Note: every value here is a machine-learned estimate of the named method's result; none was calculated or measured. Some random noise has been added.

The short answer is that the estimated HSE06 trapping energy (energy released when the neutral cluster binds one more neutral interstitial) for a dopant-vacancy complex of composition Sb4V in Si with a single Na interstitial attached is 1.3 eV.
With exchange and correlation described by estimated HSE06, the binding energy (drop in energy from two distant neutral defects to one neutral pair) for the nearest-neighbour pair of Zn at an interstitial site and substitutional Y on the Ge site in SiGe (F-43m) is 2.9 eV.
Within estimated HSE06, the neutral-pair binding energy (positive when the pair is more stable than its separate neutral parts) for a single Au atom replacing Si and vanadium at an interstitial site in adjacent positions in the SiGe, ordered as zinc blende (the real alloy is random) lattice comes to 1.6 eV.
Estimated HSE06 | Li substituting for Si next to an extra Li atom between lattice sites in Si (Fd-3m) | pairing energy (isolated neutral defects minus neutral pair, positive if bound) | about 2.2 eV
Note on substitutional Ca on the Ge site as a nearest neighbour of the Cu_Si substitutional defect in SiGe, ordered as zinc blende (the real alloy is random): complex binding energy (sum of the two neutral formation energies minus that of the neutral pair) with estimated HSE06 is about 2.42 eV.
Evaluating the association energy (energy released on pairing, with all species neutral) for Mg substituting for Ge and a single W interstitial side by side in SiGe (F-43m) with estimated HSE06 gives 2.3 eV.
If you need the total neutral-cluster binding energy for a cluster of two B and two Zn substituted next to a vacancy in silicon, estimated HSE06 gives 4.7 eV.
For a system consisting of a vacancy whose nearest neighbours include two In and two P in Si (Fd-3m), the estimated HSE06 total association energy (energy released when the vacancy and all dopants come together, all species neutral) is 6.2 eV.
The estimated HSE06 neutral-pair binding energy (positive when the pair is more stable than its separate neutral parts) for a defect pair in Ge with Hf at an interstitial site next to Zr occupying one Ge site is 1.57 eV.
For reference, the estimated HSE06 binding energy (drop in energy from two distant neutral defects to one neutral pair) for a pair of adjacent defects in silicon comprising the Sc-on-Si substitution and interstitial Na is 2.1 eV.
Here the defect-pair binding energy for the Se_Ge substitutional defect and Mo on a host lattice site on neighbouring sites in Ge (remark: all defects neutral) is given by estimated HSE06 as about 1.8 eV.
Within the estimated HSE06 approximation, the binding energy of the added interstitial for Ru at an interstitial site attached to a dopant-vacancy complex of composition AsV in Si (Fd-3m) (remark: all defects neutral) takes the value 4.0 eV.
Method: estimated HSE06; property: pair stabilization energy (energy saved by combining two neutral defects into a neutral complex); structure: the Ta-on-Ge substitution directly beside substitutional Y on the Si site in SiGe, ordered as zinc blende (the real alloy is random); value: about 2.5 eV.
Turning to an extra Li atom between lattice sites adjacent to an interstitial vanadium atom in germanium, the estimated HSE06 binding energy (cost of moving the two defects far apart, all species neutral) amounts to 1.03 eV.
For a system consisting of an extra Li atom between lattice sites directly beside an interstitial H atom in silicon (remark: all defects neutral), the estimated HSE06 defect-defect binding energy is about 0.7 eV.
Estimated HSE06 puts the neutral-interstitial binding energy for an interstitial Cu atom trapped by a vacancy decorated with four Be on adjacent substitutional sites in germanium at 1.9 eV.
The entry for the vanadium interstitial attached to a cluster of three Bi substituted next to a vacancy in germanium records the estimated HSE06 attachment energy (one extra neutral interstitial joining a neutral cluster, positive if bound) as about 1.26 eV.
Estimated HSE06 predicts the incremental binding energy (separate cluster and interstitial minus the combined complex, all neutral) for Mn at an interstitial site added to a cluster of two B substituted next to a vacancy in Ge to be 4.5 eV.
